Machine-learning estimates (not simulated directly):

1. W3TeS5 (space group Cm): ML-HSE06 estimated band gap 1.2 eV
2. NiTlSbCl₆ (space group P312): ML-HSE06 estimated band gap 3.3 eV
3. MgLi₂SiTe₄ (space group I4̄2m): ML-G0W0 with spin-orbit coupling estimated band gap 2.6 eV
4. C₂Rh₂O₇ (space group Fd3̄m): ML-HSE06 estimated band gap 2.7 eV
5. Mg₆Si₂PbS₁₂ (space group P2₁3): ML-HSE06 estimated band gap 2.2 eV
6. CuSr₄P₃ (space group P6₃/mmc): ML-HSE06 estimated band gap 1.2 eV
7. TmBa₄Sb₃O₁₃ (space group R3m): ML-HSE06 (remark: 4f levels left out) estimated band gap 4.2 eV
8. Sn₂AuSeS₃ (space group R3̄m): ML-HSE06 estimated band gap 0.0 eV
9. ZnMgTe2 (space group I-42d): ML-G0W0 with spin-orbit coupling estimated band gap 3.1 eV
10. Rh₂GaN₃ (space group P6₃mc): ML-HSE06 estimated band gap 0.1 eV
11. RuCo₆Cr₅ (space group Cmmm): ML-HSE06 estimated band gap 0.0 eV
12. W₂ReSrF₁₇ (space group P4̄m2): ML-HSE06 estimated band gap 2.3 eV
13. Sr4Ca5B6H36 (space group Cc): ML-GW (G0W0 from r2SCAN) estimated band gap 6.8 eV
14. La₂GeCl₂ (space group P3̄m1): ML-HSE06 estimated band gap 0.8 eV
15. BePb₇Sb₈Te₁₆ (space group Cm): ML-HSEsol estimated band gap 0.4 eV
16. GdTa2SbO9 (space group C2/c): ML-HSE06 estimated band gap 5.0 eV
17. Hg7Mg8MnSe8Te8 (space group R3m): ML-HSE06 estimated band gap 1.2 eV
18. Cs₄TePt₃Se₄ (space group P2/c): ML-HSE06 estimated band gap 1.9 eV
19. N₃H₁₂Pb₃BiTe₄F₄ (space group P3m1): ML-HSE06 estimated band gap 1.4 eV
20. RhAgTe (space group P2₁/c): ML-HSE06 estimated band gap 0.0 eV
21. SnRu₄TaYAs (space group P4/mmm): ML-HSE06 estimated band gap 0.0 eV
22. LaP₁₂Os₇O₄₉ (space group P6₃): ML-HSE06 estimated band gap 0.5 eV
23. Ge₂ON₂ (space group C2/c): ML-HSE06 estimated band gap 4.1 eV
24. LaScSe2S (space group Pnma): ML-HSE06 estimated band gap 1.6 eV